an ML model of a dielectric-dependent hybrid+SOC gives the NaTa0.25Sb0.75O3–Sr0.5Pb0.5Hf0.5Ge0.5O3 heterointerface, pseudomorphic on LaAl0.75Sc0.25O3(001) (remark: this method failed a lab check) a VBO (first layer relative to the second layer) of -1.70 eV.
ML-r²SCAN gives Zr3VIr2Al3 (P-62m) a B0 of 155 GPa.
ML-r²SCAN+rVV10 with HSE06 band edges gives the AuBr (001) (P4_2/ncm)/Gd2O3 (110) (Ia-3) interface (remark: 4f levels left out) a VBO (film relative to the substrate) of 0.45 eV.
an ML model of the study of adsorption in HSE06+D4 (starting from r²SCAN+rVV10's structures) predicts that the (103) surface of AlNi2Ge2 (I4/mmm) has an E_ads(O) from HSE06+D4 of -0.61 eV.
ML-r²SCAN+rVV10 predicts that amorphous Si79Zr21 oxynitride with 36% N (remark: a learned potential made the glass) has a Young's modulus of elasticity of 124 GPa.
ML-r²SCAN gives P/Pd site exchange in palladium phosphide sulfide (P2_13) (charge: 0) an energy cost of swapping two nearby atoms of 2.54 eV.
ML-r²SCAN predicts that ErS deposited on H-terminated diamond (111) has an interface energy of -0.44 J m-2.
ML-r²SCAN gives SrGeP2 (C2/c) an effective mass of electrons of 0.49 m_e.
ML-r²SCAN with HSE06 band edges gives F incorporated on the O sublattice (F_{O}) in AgCuGa2O4 (P-6m2) (remark: further charges may be stable) a transition level ε(+1/0) measured from the VBM of 1.51 eV.
ML-r²SCAN+U and HSE06 predicts that Tl4Sb2O9 (P-3c1) has a total (electronic + ionic) dielectric constant of 16.9.
ML-HSE gives VPd2Pt (P4/mmm) an estimated band gap of 0.00 eV.
ML-r²SCAN with HSE06 band edges gives Hf incorporated on the Dy sublattice (Hf_{Dy}) in double perovskite Sr2DyNbO6 (remark: further charges may be stable; 4f levels left out) a transition level ε(+1/0) measured from the VBM of 4.43 eV.
ML-r²SCAN+rVV10 predicts that NaCl (100) (Fm-3m) with a Na (111) (Im-3m) overlayer (remark: this method failed a lab check) has a W_sep of 0.17 J m-2.
ML-HSE gives the (100) surface of Ga3WN5 (Pca21) (from the bulk band edges) an ionization potential (IP) of 6.21 eV.
ML-r²SCAN gives the (120) surface plane of VGaO3 (P-1) a surface energy γ of 1.26 J m-2.
ML-r²SCAN predicts that the (10-11) surface plane of Hf3Os3GePd2 (P-62m) has a surface energy γ of 2.27 J m-2.
ML-HSE06 with spin-orbit coupling predicts that Sb12Te15As4Se5S4 (Pna21) has an estimated band gap of 0.68 eV.
ML-r²SCAN predicts that the (110) surface plane of full-Heusler Co2FeSi has an adsorption energy of CO calculated with the r²SCAN functional of -1.92 eV.
ML-r²SCAN gives Dy2NSc (P4/nmm) (remark: 4f levels left out) an estimated band gap of 0.00 eV.
ML-r²SCAN+rVV10 gives MgTiN2 (I-42d) (temperature: 300) an isotropic average of the lattice thermal conductivity tensor at room temperature without isotopic disorder (phonon Boltzmann equation, r2SCAN meta-GGA) of 61 W/(m·K).
ML-r²SCAN+rVV10 gives CuScO2 (10-10) (P6_3/mmc) with an IrO2 (100) (P4_2/mnm) overlayer (remark: this method failed a lab check) a W_sep of 1.96 J m-2.
ML-r²SCAN+U gives Ra6Mg3Sn2Ge4O21 (C2/c) a B0 of 98 GPa.
ML-r²SCAN predicts that the (101) surface plane of strontium trisulfide (Aea2) (from the bulk band edges) has an ionization potential (IP) of 4.40 eV.
ML-HSE06+SOC predicts that the In0.3125Ga0.6875As0.75Sb0.25–In0.75Ga0.25P heterointerface, pseudomorphic on In0.25Al0.75As(001) (remark: this method failed a lab check) has a VBO (first layer relative to the second layer) of 0.83 eV.
ML-r²SCAN gives Ti4GeB4N (R3m) an E_f of -1.14 eV per atom.
ML-r²SCAN+rVV10 predicts that C15H15FN4O4 (P-1) has a B0 of 14.7 GPa.
ML-HSE gives amorphous Ge19Te67Se14 (remark: a learned potential made the glass) an estimated bandgap without tail states of 1.38 eV.
ML-r²SCAN predicts that CaYCuO3 (P2_1/m) has an effective mass of holes of 5.6 m_e.
ML-r²SCAN+rVV10 predicts that the (0001) surface plane of AlGePo3 (R-3) has an ionization potential (IP) of 4.91 eV.
ML-r²SCAN gives the (001) surface plane of V2NbMo2 (I4/mmm) a surface energy γ of 2.95 J m-2.
ML-r²SCAN+rVV10 with HSE06 band edges predicts that the CaWO4 (001) (I4_1/a)/La2Zr2O7 (110) (Fd-3m) interface has a VBO (film relative to the substrate) of -0.98 eV.
ML-r²SCAN predicts that amorphous Al57La25Mg18 oxynitride with 7% N (remark: a learned potential made the glass) has an εs of 13.4.